Task: estimate the ML-r2SCAN result for the crystalline Hf3TaN4/a-ZrO2 interface, with 7 interfacial O atoms per nm² (remark: a learned potential made the glass; this method failed a lab check).
Answer: effective workfunction Φ_eff 3.97 eV